## NbC(001) covered by Sr(111)
ML-r2SCAN+rVV10 results
remark: this method failed a lab check
ideal work of separation (W_sep): 1.42 J/m²

## TaC(110) covered by CuZn(110)
ML-r2SCAN+rVV10 results
remark: this method failed a lab check
ideal work of separation (W_sep): 3.44 J/m²